Please note that all values here are machine-learned estimates of the indicated method's results, not actual calculations or measurements. Some random noise has been added.

Method: ML-estimated r2SCAN+rVV10; property: relaxed work of separation; structure: the interface between W(110) and SiO2(111) (α-cristobalite structure) containing 4.8 atoms/nm² of H (remark: this method failed a lab check: a work of adhesion's change between two substrates); value: about 1.1 J/m².
We consider γ-LiAlO2-type LiAlO2(100) covered first with an amount of N equivalent to 1/4 ML and then with CoAl(110) (remark: this method failed a lab check: a work of adhesion's change between two substrates), for which the ML-estimated r2SCAN+rVV10 interfacial work of separation (both surfaces relaxed, impurity retained by the one that binds it more strongly) is 0.7 J/m².
Q: What is the ML-estimated r2SCAN separation energy per unit area (after relaxation, impurity kept on the side that minimizes the energy) for TiN(001) (rock salt structure) covered first with 5.0e14 atoms/cm² of Ti and then with Ir(001) (remark: not checked against measurements)? A: about 1.7 J/m².
Question: For WSi2(001) (molybdenum disilicide structure) covered first with a sheet density of 6.1e14 O atoms per cm² and then with Ag(111) (remark: not checked against measurements), what is the work of separation in ML-estimated r2SCAN? Answer: 0.58 J/m2.
Entry for W(110) deposited over an amount of C equivalent to 2/3 ML on Mo-ended CuAl2-type Mo2B(001) (remark: not checked against measurements): ML-estimated r2SCAN film-substrate work of separation (including relaxation, with the impurity remaining on the surface where it is more stable) = 5.3 J/m².
The predicted relaxed film-substrate work of separation for the CuAu(101)/HfO2(101) (tetragonal zirconia structure) interface after the addition of 4.5e14 O atoms per square centimetre (remark: not checked against measurements), using ML-estimated r2SCAN, is about 0.8 J/m².
The work of separation after relaxation obtained with ML-estimated r2SCAN+rVV10 for In(101)/zircon-type ScPO4(100) with B at a coverage of 0.77 ML between film and substrate (remark: this method failed a lab check: a work of adhesion's change between two substrates) is 0.46 J/m².
The ML-estimated r2SCAN+rVV10 value of the work of separation (relaxed separated slabs minus the joined interface, per unit area, with the impurity on its preferred side) for Ru(0001) on Sr-ended orthorhombic perovskite-type SrSnO3(010) with 6.1 atoms/nm² of F between them (remark: this method failed a lab check: a work of adhesion's change between two substrates) is about 1.0 J/m².
The predicted work of separation for the interface between Sr(111) and ζ-Fe2N-type V2C(111) containing an amount of H equivalent to 1.62 ML (remark: this method has passed no lab check, and failed one on pairs that react), using ML-estimated r2SCAN+rVV10, is 1.79 J/m2.
For an interface holding P at an areal density of 7.3 nm^-2 between W(110) and YAlO3(010) (orthorhombic perovskite structure) (remark: this method failed a lab check: a work of adhesion's change between two substrates), the ML-estimated r2SCAN+rVV10 relaxed interfacial work of separation is about 1.3 J/m2.
For reference, the ML-estimated r2SCAN+rVV10 relaxed separation work (lower of the values for leaving the impurity on the film or on the substrate) for HfO2(-111) (baddeleyite structure) coated with Nb(110), with P at an areal density of 8.0 nm^-2 at the boundary (remark: this method failed a lab check: a work of adhesion's change between two substrates) is 1.0 J/m².
For reference, the ML-estimated r2SCAN impurity-modified work of separation for an overlayer of Al(001) on Al-ended aluminium diboride-type AlB2(0001) with a sheet density of 2.1e14 Cl atoms per cm² at the buried interface (remark: not checked against measurements) is 0.87 J/m2.
The relaxed work of separation (impurity left on the energetically preferred surface) for the Pb(111)/Zr-ended Zr2SnC(0001) (211 MAX structure) boundary decorated with an amount of H equivalent to 1.14 ML (remark: this method has passed no lab check, and failed one on pairs that react), according to ML-estimated r2SCAN+rVV10, is 0.6 J/m2.
For ZrC(110) (rock salt structure) covered first with B at a coverage of 3/4 ML and then with W(110) (remark: not checked against measurements), the work of separation (relaxed separated slabs minus the joined interface, per unit area, with the impurity on its preferred side) at the ML-estimated r2SCAN level of theory is about 4.21 J/m2.
For the relaxed work of adhesion of an interface holding 7.9 atoms of Ti per square nanometre between NiAl(110) and MgF2(100) (rutile structure) (remark: this method failed a lab check: a work of adhesion's change between two substrates), ML-estimated r2SCAN+rVV10 yields 0.91 J/m2.
The work of adhesion (energy per area to part the interface into relaxed surfaces, leaving the impurity where the energy is lower) that ML-estimated r2SCAN assigns to Bi(0001) on V-ended V2AlC(0001) (211 MAX structure) with 3.5 F atoms per square nanometre trapped beneath the film (remark: not checked against measurements) is about 1.1 J/m2.
